Machine-learning estimates, not calculations

Y$_{4}$C$_{5}$(010) [Pbam]/RuO$_{2}$(110) [P4$_{2}$/mnm] interface / surrogate r2SCAN+rVV10 / work of separation 4.25 J/m²